Estimates from a network trained on simulations for real and hypothetical materials (not simulated directly).

We ran ML-r²SCAN on tetragonal Co4ScB4 [#137] and found that its predicted E_gap is 0.00 eV.
When the (111) surface of orthorhombic Ta4Cu2Ba [#62] is calculated with ML-r²SCAN, the E_vac − E_F is 2.84 eV.
We ran ML-r2SCAN+rVV10 with HSE06 band edges on BeS(110) on top of Na3As(10-11), lattice match 3 and found that its valence band discontinuity ΔE_v (positive if higher in BeS) is -2.77 eV.
When a phosphorus substitutional on selenium in trigonal HfSe2 [#164] (in the growth that favours it most) is calculated with ML-r2SCAN+rVV10 with HSE06 band edges (remark: further charges may be stable), the defect formation energy with E_F halfway between the VBM and CBM is 0.92 eV.